# Predictions of a model fitted to DFT

Pd2Ir4In4La4Ca (P4mm) by ML-r2SCAN meta-GGA -> shear modulus 29.0 GPa
VIO5 (P2_1) by ML-r2SCAN+rVV10 -> shear modulus 24.5 GPa